Task: estimate the ML-HSE06 result for NaLaO(SO4) (P21/c).
Answer: static permittivity 10